Properties predicted by machine learning for possibly hypothetical materials (not simulated directly):

When crystalline Ti3TaC4 on amorphous HfO2 is calculated with ML-r2SCAN (remark: a learned potential made the glass; this method failed a lab check), the effective work function (EWF) is 4.39 eV.

We ran ML-r2SCAN on the Mg2Er/AlN (10-10) interface and found that its γ_int is 1.11 J m⁻².

When Mg2Si5C5O4 (P3m1) is calculated with ML-HSE06, the ε∞ is 4.79.

We ran ML-r²SCAN with HSE06 band edges on Li on Mg's site in MgSc2Se4 (Fd-3m) (in the growth that favours it most) (remark: further charges may be stable) and found that its ΔHf (EF = E_VBM + Eg/2) is 0.13 eV.

When Cu2IrPt (P4nc) is calculated with ML-r2SCAN, the formation energy per atom is -0.03 eV/atom.

When the VPt/AlGaN2 (000-1) interface is calculated with ML-r²SCAN with HSE06 band edges (remark: this method failed a lab check), the electron Schottky barrier is 1.97 eV.

When CaSc2S4 (Cmcm) is calculated with ML-r²SCAN and r²SCAN+rVV10, the ε∞ is 6.71.

We ran ML-r2SCAN on beryllium selenide (P6_3mc) and found that its ε∞ is 5.57.

When the NiSi2/ZnO (000-1) interface is calculated with ML-r2SCAN, the γ_int is -1.37 J m⁻².

When YGa0.25Sc0.75O3/SrSnO3 on BaHf0.75Ge0.25O3(001) is calculated with an ML model of a dielectric-dependent hybrid with spin–orbit coupling (remark: this method failed a lab check), the band offset VBM(YGa0.25Sc0.75O3) − VBM(SrSnO3) is 0.68 eV.

We ran ML-r2SCAN on a (120)-oriented surface of Sc3IrGa5 (Amm2) and found that its electron work function is 3.97 eV.

We ran ML-r²SCAN+rVV10 on amorphous Al78Hf16Y6 oxynitride with 29% N (remark: a learned potential made the glass) and found that its mass density is 4.62 g/cm^3.

When UPu6O12 (R-3) is calculated with ML-HSE06, the estimated energy band gap is 0.10 eV.

We ran ML-r²SCAN+rVV10 with HSE06 band edges on Fd-3m Bi2Ir2O7(100) on P42/mnm GeO2(100) (remark: this method failed a lab check) and found that its electron Schottky barrier is 0.16 eV.

When amorphous Mg50Sc29Si21 oxide is calculated with ML-r2SCAN (remark: a learned potential made the glass), the ΔE_form is -3.14 eV/atom.

When a (213)-oriented surface of V2Tc (I4/mmm) is calculated with ML-LDA, the electron work function is 4.27 eV.